Machine-learning estimates, not calculations

| Formula | Theory | Remark | Result |
|---|---|---|---|
| CdZnTe$_{2}$ (100) [zincblende (110)] on Cu$_{2}$SnS$_{3}$ (010) | ML-estimated r²SCAN+rVV10 | - | interface separation energy 0.5 J m⁻² |
| Ca (001) on a Sn-terminated orthorhombic perovskite-type SrSnO$_{3}$ (010) substrate | ML-estimated r²SCAN+rVV10 | this method failed a lab check: a work of adhesion's change between two substrates | work of interfacial separation per unit area 3.3 J m⁻² |
| InN (10$\bar{1}$0) on BaTe (100) | ML-estimated r²SCAN+rVV10 | - | interface separation energy 0.8 J m⁻² |
| Pt$_{2}$Si (100) on cubic TaN (100) | ML-estimated r²SCAN+rVV10 | - | interface separation energy 2.6 J m⁻² |
| Nb$_{2}$B$_{3}$ (111) on Sb (0001) | ML-estimated r²SCAN+rVV10 | - | interface separation energy 1.6 J m⁻² |
| Hf$_{2}$Ge (101) on ZnGa$_{2}$S$_{4}$ (100) | ML-estimated r²SCAN+rVV10 | this method failed a lab check: work of separation | interface separation energy 1.5 J m⁻² |
| CuZn(110) on ScB2(10−11) (aluminium diboride structure) | ML-estimated r²SCAN+rVV10 | this method has passed no lab check, and failed one on pairs that react | work of interfacial separation per unit area 2.7 J m⁻² |
| FeAs$_{2}$ (101) on BaZrO$_{3}$ (100) | ML-estimated r²SCAN+rVV10 | - | interface separation energy 1.2 J m⁻² |
| P63/mcm Zr5Si3(0001) on Pnma CoB(001) | ML-estimated r²SCAN+rVV10 | - | interface separation energy 4.1 J m⁻² |
| Ir (001) on a Ti-terminated 211 MAX-type Ti$_{2}$AlC (0001) substrate | ML-estimated r²SCAN+rVV10 | this method has passed no lab check, and failed one on pairs that react | work of interfacial separation per unit area 7 J m⁻² |
| AgAlTe$_{2}$ (101) on InSb (110) | ML-estimated r²SCAN+rVV10 | - | interface separation energy 0.5 J m⁻² |
| Pmmn Cu3Al(021) on Fm-3m Ag(111) | ML-estimated r²SCAN+rVV10 | - | interface separation energy 2.5 J m⁻² |